Approximate values from a learned model (not calculations)

ML-PBE0 run on Ge1 O4 Ti1 in Pmc21 (remark: without LO-TO splitting) finished: top optical phonon = 847 cm-1
ML-r²SCAN+U run on Ag2FeTeO6 in P21/c finished: plasma frequency = 0.87 eV
ML-DFT (r2SCAN) run on Ge1 N2 Sb1 Ti4 in P-6m2, (0001) surface finished: surface energy = 1.22 J/m2
ML-DFT (r2SCAN) run on Ti3VZn3Pt18 in Amm2 finished: plasma frequency = 2.85 eV
ML-r²SCAN with hybrid band edges run on SiGe–a-Al0.6Sr0.4O1.3 interface (remark: a learned potential made the glass; this method failed a lab check) finished: electron barrier = 2.09 eV
ML-DFT (r2SCAN) run on Ba2 Ca2 Cu9 Ni1 Zr1 in I-4m2, (0 0 1) surface finished: work function = 2.18 eV
an ML model of the study of a defect (r²SCAN+rVV10, against HSE06's band edges, with one trapped carrier's self-interaction removed) run on Sr3AlSb2As in Cmce, Cu on Al's site (remark: further charges may be stable) finished: defect's formation energy in mid-gap, under the growth that favours it = 1.14 eV
ML-DFT (r2SCAN) run on fcc Ge, dilute-limit Cr incorporation finished: heat of solution from its element = 0.88 eV
ML-r²SCAN+rVV10 run on NbAu2(10-10)/NaN3(01-12) junction (remark: this method failed a lab check) finished: work of separation = 1.59 J/m²
ML-hybrid DFT (HSE06) run on Ba2 Ce1 O6 Th1 in P21/c finished: predicted band gap = 4.33 eV
ML-DFT (r2SCAN) run on Mo in Im-3m, dilute-limit Pt incorporation finished: heat of solution from its element = 0.33 eV
ML-r²SCAN+rVV10 with HSE06 band edges run on Ga2 Te3 in Cc, lanthanum atom occupying a gallium lattice site (LaGa), Δμ at the growth limit of lowest defect ΔH_f (remark: further charges may be stable) finished: formation energy with Fermi level in mid gap = 1.73 eV
an ML model of a dielectric-dependent hybrid + SOC run on SrZrO3/SrSnO3 on BaTiO3(001) (remark: this method failed a lab check) finished: electron barrier from the first layer into the second = -1.69 eV
ML-DFT (r2SCAN) run on Ag3Ir–a-Al2O3 interface (remark: a learned potential made the glass; this method failed a lab check) finished: effective work function = 4.21 eV
ML-DD-RSH-CAM run on Ag3 Bi1 S6 Sc2 in Pbcm, cadmium atom occupying a silver lattice site (CdAg) (remark: further charges may be stable) finished: transition level above valence band (0/-1) = 1.93 eV
ML-DFT (r2SCAN) run on In3Ca on amorphous ZrO2 with 7 O/nm² between them (remark: a learned potential made the glass; this method failed a lab check) finished: effective work function = 4.28 eV